# Values estimated by a neural network for possibly hypothetical materials (not first-principles results)

BaAgYTe3 in P2_1/m, monoclinic | ML-r2SCAN+rVV10 and r2SCAN | hole polaron binding energy 24.4 meV